Compound	Space group	Theory	Poisson ratio (ν)
Sr₂SmGa₄	Immm, orthorhombic	ML-r2SCAN	0.217
TcSc₄	Cm, monoclinic	ML-r2SCAN	0.298
Ca₆Bi₃P₃S	Pmc2₁, orthorhombic	ML-r²SCAN+rVV10	0.255
La4CoAl8	Pmm2	ML-r2SCAN	0.245
Sr3CuNi2Rh3O3	P-4m2	ML-r2SCAN	0.309
CaNaSeCl	P4/nmm, tetragonal	ML-r2SCAN	0.242
Sc₅NbFe₆	Immm, orthorhombic	ML-r2SCAN	0.317
Ti₃Cd₃As	Fd-3m, cubic	ML-r2SCAN	0.309
Ca₂Mg₂O₅	Pbam, orthorhombic	ML-r²SCAN+U	0.270
Hf2Ta2TiAl2Te12	C2/m	ML-r²SCAN+rVV10	0.222
Sc4MgRh	Pmmm	ML-r2SCAN	0.307
Rb₄I₂BrCl	P2/m, monoclinic	ML-r²SCAN+rVV10	0.294
V₁₄SnAl	P4/mmm, tetragonal	ML-r2SCAN	0.339
YScNb2B8Ir2	P1	ML-r2SCAN	0.226
Sr₃PdZn₃	C2/m, monoclinic	ML-r2SCAN	0.331
Y₉MgIn₂Ag₃	P2₁, monoclinic	ML-r2SCAN	0.307
BaGdAl₄	Immm, orthorhombic	ML-r2SCAN	0.194
MgZr₄Al₃Ga₃Pt	F-43m, cubic	ML-r2SCAN	0.267
Ir₅GaNb₄	P4/mmm, tetragonal	ML-r2SCAN	0.314
In4W3Cr2	C2/m	ML-r2SCAN	0.295
ScIrPtSn	F-43m, cubic	ML-r2SCAN	0.421
AgAs2S4	R-3m	ML-r²SCAN+rVV10	0.330
Ru₃Zn₂Zr₂	Cmmm, orthorhombic	ML-r2SCAN	0.313
RbEuBeF₆	P2₁/m, monoclinic	ML-r2SCAN	0.298
SmCuGa	P6₃/mmc, hexagonal	ML-r2SCAN	0.294
BiTa₃(AsO₄)₆	R3, rhombohedral	ML-r2SCAN	0.223
Mg₂CoAl₃	P6₃/mmc, hexagonal	ML-r2SCAN	0.227
La₂ScGaO	P4/mmm, tetragonal	ML-r2SCAN	0.282
Ta₂WV₂Si₃	Ibam, orthorhombic	ML-r2SCAN	0.261
Dy₂₀Si₄Sn₆C₅	I4/mmm, tetragonal	ML-r2SCAN	0.218
PaMo6S8	R-3	ML-r2SCAN	0.277
MnSc₂S₄	Fd-3m, cubic	ML-r2SCAN	0.325